Estimated by a model fitted to DFT

Within ML-estimated r2SCAN, interstitial B atoms [+1] in HfSiO4 [I41/amd] (zircon-type) is found to have a kinetic barrier to long-range diffusion of 1.25 eV. Within ML-predicted r2SCAN, Y_Sn–V_Sn pair in the -5 charge state in SnO2 [P42/mnm] (rutile) is found to have an energy barrier for diffusion (excluding formation) of 2.74 eV. Nb on Si moving with a neighbouring V_Si, q = -2 in SiC (4H) was studied in ML-r2SCAN, where its activation energy for migration equals 3.37 eV. The +1 state of Te-site Br with an adjacent Te vacancy in zinc-blende CdTe was studied in ML-HSE06, where its energy barrier for diffusion (excluding formation) equals 1.62 eV. Within estimated r2SCAN, K(i) carrying total charge +1 in BN (zinc-blende) is found to have a migration barrier of 1.68 eV. Fluorine hopping via vacancies in BeO [P63mc] (wurtzite, on O's site, paired with a vacancy of O, charge +1) was studied in ML-predicted r2SCAN, where its migration energy equals 4.65 eV. Vacancy-mediated Te diffusion in ZrO2 [P21/c] (monoclinic, on O's site, paired with a vacancy of O, charge +2) was studied in surrogate HSE06, where its migration barrier equals 2.78 eV. Within estimated r2SCAN, interstitial I atoms [+1] in ZnSe (zinc-blende) is found to have a migration barrier of 0.78 eV. Interstitial Nb diffusion in GaN [P63mc] (wurtzite, charge +4) was studied in ML-predicted r2SCAN, where its activation energy for migration equals 1.78 eV. Within ML-HSE06, interstitial Sn with charge -1 in Si (diamond-cubic) is found to have a migration barrier of 0.76 eV. Within ML-predicted r2SCAN, interstitial Hf in charge state +2 in β-Ga2O3 is found to have a migration barrier of 1.42 eV. Within ML-r2SCAN, Sr_Al + V_Al complex [-4] in Al2O3 (θ-phase) is found to have a migration barrier of 3.04 eV.